| crystal | space group | system | theory | remark | result |
|---|---|---|---|---|---|
| ZnGeAs2 (100)/BaTe (100) junction | - | - | ML-r²SCAN+rVV10 with HSE06 band edges | - | valence band discontinuity ΔEv (positive if higher in ZnGeAs2) 0.86 eV |
| Si (111) covered by RuAl, with segregated Ir | - | - | ML-r²SCAN | - | interface energy per unit area -0.07 J m⁻² |
| CaMg2Bi2 (10-11)/PbZrO3 (001) junction | - | - | ML-r²SCAN+rVV10 | this method failed a lab check | ideal work of separation (W_sep) 1.29 J m⁻² |
| triclinic Ga11BeHfAs13 | P1, #1 | - | ML-r²SCAN+rVV10 | - | K0 74 GPa |
| Ta4V5Cr3 | P-6m2 | - | ML-r²SCAN | - | G 76 GPa |
| hexagonal Pt3HfK2O9 | P6_3/m, #176 | - | ML-HSE06 | - | static relative permittivity 8.6 |
| monoclinic AgAsO2 | Cc, #9 | Si substitutional on As (SiAs) | ML-DD-RSH-CAM | further charges may be stable | (0/−1) CTL above the VBM 2.11 eV |
| RbAgHfTe3 | P21/m | (10-1) surface | ML-r²SCAN+rVV10 | - | E_vac − E_VBM 2.57 eV |